| formula | method | remark | electron barrier [eV] |
|---|---|---|---|
| PtGe2 on Si(110), with segregated S | ML-r2SCAN with HSE06 band edges | this method failed a lab check | 0.51 |